Estimated by a model fitted to DFT

compound  theory  remark  separation work [J/m²]
orthorhombic YSi (010)/cubic Au (100) stack  ML-predicted r2SCAN+rVV10  -  2.84
Pm-3m PdCu3(100) on Fm-3m Cu(110)  ML-predicted r2SCAN+rVV10  -  3.28
tetragonal Ti4O5 (001)/tetragonal MgTa2O6 (100) stack  ML-predicted r2SCAN+rVV10  this method failed a lab check: work of separation  1.42
I4/mmm Pt2Si(101) on I4/mmm TiAl3(101)  ML-predicted r2SCAN+rVV10  -  3.45
trigonal Ho2O2Se (0001)/orthorhombic Ta3N5 (110) stack  ML-predicted r2SCAN+rVV10  -  1.4
hexagonal K3P (10-10)/tetragonal NiSi3P4 (101) stack  ML-predicted r2SCAN+rVV10  -  1.24
cubic KBr (100)/tetragonal HfSiO4 (110) stack  ML-predicted r2SCAN+rVV10  -  0.3
TaN (10-10) (P-62m)/trigonal Se (10-10) stack  ML-predicted r2SCAN+rVV10  this method failed a lab check: work of separation  2.69
cubic Ni3Ge (111)/cubic TiC (100) stack  ML-predicted r2SCAN+rVV10  -  2.83
tetragonal HfGeO4 (001)/SiO2 (100) (P4_12_12) stack  ML-predicted r2SCAN+rVV10  -  2.3
Cmcm ScGe(001) on Fm-3m Ni(100)  ML-predicted r2SCAN+rVV10  -  3.6
cubic NbO (100)/cubic GeTe (100) stack  ML-predicted r2SCAN+rVV10  this method failed a lab check: work of separation  2.41